Surrogate-model predictions

{"formula": "nickel(001) on ZrO2-ended barium zirconate (001)", "xc": "ML-r2SCAN+rVV10", "remark": "this method failed a lab check: a work of adhesion's change between two substrates", "work of separation [J m⁻²]": 1.65}
{"formula": "beryllium(0001) [P63/mmc]/dicobalt silicide (001) [Pnma] interface", "xc": "ML-r2SCAN+rVV10", "work of separation [J m⁻²]": 3.46}
{"formula": "VRh3(100) [Pm-3m]/LaZn5(10-10) [P6/mmm] interface", "xc": "ML-r2SCAN+rVV10", "work of separation [J m⁻²]": 3.89}
{"formula": "TmTl(100) [Pm-3m]/Zr3Al3C5(0001) [P63/mmc] interface", "xc": "ML-r2SCAN+rVV10", "work of separation [J m⁻²]": 2.67}
{"formula": "gallium nitride (110) [F-43m]/copper tantalum sulfide (110) [P-43m] interface", "xc": "ML-r2SCAN+rVV10", "work of separation [J m⁻²]": 0.98}
{"formula": "Pm-3m PrMg(110) on Pnma Sb2S3(101)", "xc": "ML-r2SCAN+rVV10", "remark": "this method failed a lab check: work of separation", "work of separation [J m⁻²]": 2.31}
{"formula": "TmTl(111) [Pm-3m]/tantalum diarsenide (10-1) [C2/m] interface", "xc": "ML-r2SCAN+rVV10", "work of separation [J m⁻²]": 2.24}
{"formula": "Zr5Te4(100) [I4/m]/CoPt(001) [P4/mmm] interface", "xc": "ML-r2SCAN+rVV10", "work of separation [J m⁻²]": 2.37}
{"formula": "LaRu2(110) [Fd-3m]/tungsten carbide (11-20) [P-6m2] interface", "xc": "ML-r2SCAN+rVV10", "work of separation [J m⁻²]": 4.59}
{"formula": "Pm-3n Nb3Au(111) on P-62m CaAgP(10-10)", "xc": "ML-r2SCAN+rVV10", "remark": "this method failed a lab check: work of separation", "work of separation [J m⁻²]": 2.97}
{"formula": "lanthanum(001) on diamond-structured carbon(001)", "xc": "ML-r2SCAN+rVV10", "remark": "this method failed its lab check", "work of separation [J m⁻²]": 3}
{"formula": "nickel disilicide (111) [Fm-3m]/Co2AlSi2(11-20) [P-3m1] interface", "xc": "ML-r2SCAN+rVV10", "work of separation [J m⁻²]": 2.56}